# Values estimated by a neural network for materials that may not exist

formula & space group & theory & phonon-limited resistivity at 300 K [μΩ cm] \\
\hline
Fe$_{6}$AlRh & P4/mmm & ML-DFT-PBEsol & 12.7 \\
ZrB$_{4}$C$_{4}$ & P-3m1 & ML-DFT-r2SCAN & 41.0 \\
Nb$_{3}$B & Pnma & ML-DFT-r2SCAN & 66 \\
VMoAs4 & P6/mmm & ML-DFT-r2SCAN & 71 \\
dinickel silicide & I4/mmm & ML-DFT-r2SCAN & 7.3 \\
SrIrZnSn & R3m & ML-DFT-PBEsol & 27.0 \\
Ca$_{6}$Cu$_{2}$Si$_{7}$ & C2/m & ML-DFT-r2SCAN & 46.3 \\
Ta$_{5}$Ge$_{3}$B & P6$_{3}$/mcm & ML-DFT-r2SCAN & 48 \\
Sr$_{2}$Ca$_{2}$Hf$_{3}$Ni$_{2}$W$_{9}$ & Fmmm & ML-DFT-r2SCAN & 50 \\
SrZn$_{2}$InFe$_{2}$As$_{4}$ & I4/mmm & ML-DFT-PBEsol & 100 \\
ZrNi4P2 & P42/mnm & ML-DFT-r2SCAN & 45.2 \\
antiperovskite Sc$_{3}$SnC & - & ML-DFT-r2SCAN & 24.8 \\
VIr7 & Fm-3m & ML-PBEsol + SOC & 10.5 \\
PdMo & Amm2 & ML-DFT-r2SCAN & 21.0 \\
Heusler ScPt$_{2}$Al & - & ML-DFT-r2SCAN & 23.7 \\
YP & P63/m & ML-DFT-PBEsol & 54 \\